Machine-learning estimates, not calculations

According to surrogate HSE06, Sc on Si's site next to interstitial O in alpha-quartz SiO2 [P3221] (remark: shallow levels aren't counted) has a transition level for -1/-2 relative to the VBM of 5.08 eV. According to ML-predicted HSE06, the nearest-neighbour configuration of Zr substituting for Hf and I substituting for O in monoclinic HfO2 (remark: shallow levels aren't counted) has a (+1/0) level measured from the valence band maximum of 4.95 eV. At the surrogate HSE06 level, B on C's site next to Cl on C's site in 3C-SiC [F-43m] (remark: shallow levels aren't counted) shows a ε(+1/0) above the valence band maximum of 2.07 eV. According to surrogate HSE06, a Li atom at an interstitial site beside Ag replacing a Si atom in silicon (remark: shallow levels aren't counted) has a thermodynamic charge transition level (0/-1) from the valence band of 0.77 eV. At the surrogate HSE06 level, As on Zr's site next to Sn on Zr's site in baddeleyite (ZrO2) (remark: shallow levels aren't counted) shows a -3/-5 level, VBM-referenced of 4.9 eV. At the ML-predicted HSE06 level, a complex of an As_N substitution and W in place of one Ga atom in wurtzite GaN (remark: shallow levels aren't counted) shows a +3/+2 charge-state transition energy above the VBM of 1.15 eV. According to ML-estimated HSE06, the Al monovacancy and a single Sn atom replacing Al side by side in wurtzite AlN (remark: shallow levels aren't counted) has a position of the +1/0 level above the VBM of 1.35 eV.